Estimated by a model fitted to DFT

With estimated r2SCAN+rVV10, we obtain for tetragonal CuGaSe$_2$(101) with a tetragonal NbPd$_3$(001) overlayer (remark: this method failed a lab check: work of separation) a work of separation per unit area of 2.19 J m-2. With estimated r2SCAN+rVV10, we obtain for P-3m1 SrMg2Bi2(0001) on R-3c Fe2O3(0001) a work of separation per unit area of 2.46 J m-2. Calculations on Pnma PdSi(111) on Fm-3m CaF2(111) with estimated r2SCAN+rVV10 (remark: this method failed a lab check: work of separation) yield a work of separation per unit area of 0.4 J m-2. Calculations on orthorhombic YGe$_3$(010) with a hexagonal Ta$_4$AlC$_3$(0001) overlayer with estimated r2SCAN+rVV10 yield a work of separation per unit area of 4.4 J m-2.